Predictions of a model fitted to DFT for real and hypothetical materials (not first-principles results)

formula; symmetry; functional; result
Zr8Pd9Sn7; F-43m; ML-DFT (r2SCAN); interband ε2 (2 eV) 22.1
Ba2Pd4InSn3; P-4m2; ML-DFT (r2SCAN); states at Fermi level with spin-orbit coupling 0.608 per eV per atom
HfVS4; P2/c; ML-r2SCAN+U; zero point energy 42.1 meV/atom
Cd3Ta4O12F2; R-3m; ML-DFT (r2SCAN); Poisson ratio 0.281
gadolinium hafnate; Cc; ML-DFT (r2SCAN); mean phonon frequency 320 cm-1
Zr4PtAu; P4/mmm; ML-DFT (r2SCAN); cohesive energy with spin-orbit coupling 5.82 eV/atom
Pd2GeAs; Pmc2_1; ML-DFT (r2SCAN); mean sound speed 2.32 km/s
PuFeCo3B; P6/mmm; ML-DFT (r2SCAN); interband ε2 (0.5 eV) 61
Li2MgZnFeH8; P2_1/c; ML-DFT (r2SCAN); isochoric specific heat at 298 K 0.953 J/(g K)
CaCoPdGe2; I-4m2; ML-DFT (r2SCAN); interband ε2 (2 eV) 13.5
RbThP3O10; P2_12_12_1; ML-DFT (r2SCAN); electron density of states mass 25.6 m_e
MnNb3S6; P6322; ML-DFT (r2SCAN); zero point energy 46.9 meV/atom